Surrogate-model predictions

Compound  Space group  System  Method  Binding energy (positive if they attract) (F_C(+1) + vanadium_C(-1) → F_C–vanadium_C(0)) [eV]
4H-SiC  P63mc  F on C's site next to vanadium (V, which isn't a vacancy) on C's site  surrogate DFT-HSE06  1.7